Surrogate-model predictions

When the complex formed by the gallium vacancy and iodine substituting for nitrogen in α-GaN is calculated with ML-estimated DFT-HSE06 (remark: shallow levels aren't counted), the ε(0/−) − Ev is 1.83 eV.
We ran surrogate DFT-HSE06 on the complex formed by an interstitial copper atom and beryllium substituting for hafnium in monoclinic HfO2 [P2_1/c] and found that its E_bind (energy released on pairing) for (Be_Hf-Cu_i)^- formed from Be_Hf^2- + Cu_i^+ is 1.85 eV.
When the complex formed by an interstitial manganese atom and indium substituting for carbon in 3C-SiC [F-43m] is calculated with estimated DFT-HSE06, the E_bind (energy released on pairing) for Fermi energy at mid-gap is 1.49 eV.
We ran ML-DFT-HSE06 on the complex formed by an interstitial hydrogen atom and an interstitial carbon atom in α-Al2O3 (remark: shallow levels aren't counted) and found that its Ec − ε(0/−) is 3.72 eV.
When the complex formed by an interstitial manganese atom and an interstitial hydrogen atom in diamond cubic Si is calculated with estimated DFT-HSE06, the E_bind (energy released on pairing) for (H_i-Mn_i)^+ formed from H_i^0 + Mn_i^+ is 1.93 eV.
When the complex formed by yttrium substituting for gallium and strontium substituting for gallium in β-Ga2O3 is calculated with surrogate DFT-HSE06, the E_bind (energy released on pairing) for (Sr_Ga-Y_Ga)^0 formed from Sr_Ga^0 + Y_Ga^0 is 0.1 eV.
When the complex formed by an interstitial potassium atom and scandium substituting for zirconium in monoclinic ZrO2 is calculated with ML-DFT-HSE06 (remark: shallow levels aren't counted), the ε(+/0) − Ev is 0.42 eV.